Surrogate-model predictions

* silicon, -1 state of Si-site W with an adjacent Si vacancy: ML-estimated r2SCAN diffusion barrier 1.93 eV
* wurtzite BeO, substitutional B on the Be sublattice paired with a Zn atom occupying a Be site: estimated HSE06 (remark: shallow levels aren't counted) -3/-4 level relative to the VBM 8.98 eV
* Cu (Fm-3m), Fe on the Cu site paired with a Cu vacancy, fcc: ML-predicted r2SCAN migration barrier 0.84 eV
* monoclinic Ga2O3, Mo on Ga's site next to Sn on Ga's site: estimated HSE06 (remark: shallow levels aren't counted) thermodynamic charge transition level (+2/+1) from the valence band 2.8 eV
* hexagonal La2O3, Cl_O-Ti_La complex: ML-HSE06 (remark: shallow levels aren't counted) thermodynamic 0/-1 level above the valence band 5.02 eV
* C (Fd-3m), Sn on C's site next to interstitial N: surrogate HSE06 (remark: shallow levels aren't counted) thermodynamic charge transition level (+1/0) from the valence band 1.98 eV
* monoclinic HfO2, Cd on the Hf site beside C in place of one Hf atom: surrogate HSE06 binding energy (positive if they attract) (Fermi level at the host's own trapped hole's level) 0.85 eV
* Hf0.5Zr0.5O2 in hafnia's polar orthorhombic form, with Hf and Zr in alternate (001) planes, complex of I in place of one O atom and an Y_Hf substitution: estimated HSE06 binding energy (positive if they attract) (between neutral defects) 4.79 eV
* rutile GeO2 (P42/mnm), Se-on-O substitution paired with Ti substituting for Ge at nearest-neighbour distance: ML-predicted HSE06 (remark: shallow levels aren't counted) +2/+1 thermodynamic level below the CBM 2.88 eV
* bixbyite Sc2O3, +2 state of Fe on Sc moving with a neighbouring V_Sc: ML-estimated r2SCAN kinetic barrier to long-range diffusion 2.92 eV
* bixbyite In2O3 (Ia-3), substitutional Ti on the In site and As on the O sublattice on neighbouring sites: estimated HSE06 binding energy for E_F pinned at the host's own trapped hole's level -0.81 eV
* SnO2 (P42/mnm), Sn-site Ba with an adjacent Sn vacancy, q = -6, rutile: ML-predicted r2SCAN activation energy for migration 3 eV
* w-AlN, V_Al-C_i complex: surrogate HSE06 (remark: shallow levels aren't counted) energy of the 0/-1 transition above the valence band top 2.88 eV
* tetragonal SrTiO3 (I4/mcm), Ti occupying one Sr site immediately neighbouring Y substituting for Ti: surrogate HSE06 (remark: shallow levels aren't counted) transition level above valence band (+1/0) 2.77 eV
* BN (P63/mmc), Cu in interstitial configuration in the +2 charge state, hexagonal: estimated HSE06 migration barrier 0.31 eV
* wurtzite GaN, interstitial Te atoms [+2]: ML-estimated HSE06 rate-limiting migration barrier 1.3 eV
* orthorhombic Si2N2O, V_O vacancy paired with a nitrogen atom at an interstitial site: ML-estimated HSE06 fixed-charge binding energy for v_O(0) + N_i(+1) → v_O–N_i(+1) 3.17 eV
* α-quartz SiO2, Be on Si's site next to interstitial K: surrogate HSE06 (remark: shallow levels aren't counted) energy of the 0/-1 transition above the valence band top 2.08 eV
* β-Si3N4, hafnium substituting for silicon paired with an extra, interstitial carbon atom: ML-estimated HSE06 binding energy, neutral complex from neutral partners 0.77 eV
* zinc-blende InP, tungsten on the indium site next to a V_In vacancy: ML-estimated HSE06 (remark: shallow levels aren't counted) transition level above valence band (0/-1) 1.24 eV
* zinc-blende CdTe, N_Te + V_Te complex carrying total charge +2: surrogate HSE06 energy barrier for diffusion (excluding formation) 1.44 eV
* hafnon, HfSiO4, O monovacancy and the La-on-Si substitution on neighbouring sites: surrogate HSE06 binding energy (positive if they attract) (La_Si(0) + v_O(+2) → La_Si–v_O(+2)) 2.77 eV
* cubic GaSb, 1NN complex of one F atom in an interstitial position with interstitial Ni: ML-HSE06 (remark: shallow levels aren't counted) transition level below conduction band (+1/-1) 0.7 eV
* bulk 2H-WS2, nearest-neighbour configuration of the Si_S substitutional defect and a vacancy on the W sublattice: estimated HSE06 (remark: shallow levels aren't counted) +1/0 ionization level above the VBM 0.07 eV
* TiO2, Pt on interstitial sites with charge +4, rutile: ML-HSE06 rate-limiting migration barrier 1.83 eV
* Al2O3, interstitial P carrying total charge +3, θ-phase: ML-HSE06 migration barrier 1.86 eV
* bulk 2H-MoS2, P at a S site next to a Zr_Mo substitution: ML-estimated HSE06 complex binding energy, P_S(-1) + Zr_Mo(-2) → P_S–Zr_Mo(-3) -1.15 eV
* rock-salt MgO, complex of an Ag_Mg substitution and a Mg vacancy: ML-estimated HSE06 energy lowering upon pairing, Ag_Mg(-1) + v_Mg(-2) → Ag_Mg–v_Mg(-3) -0.72 eV
* bulk 2H-WSe2, Cl at a site normally held by Se with Mg substituting for W as its nearest neighbour: estimated HSE06 (remark: shallow levels aren't counted) ε(0/-1) − E_V 0.32 eV
* 4H-SiC, nearest-neighbor pair of Mg in place of one C atom and Cl on the C site: ML-HSE06 (remark: shallow levels aren't counted) E(+2/+1) − E_VBM 0.94 eV
* zinc-blende GaAs, C_Ga–V_Ga pair in charge state -2: estimated r2SCAN long-range migration barrier 2.69 eV
* zinc-blende ZnSe, -1 state of interstitially diffusing Au: estimated r2SCAN rate-limiting migration barrier 0.75 eV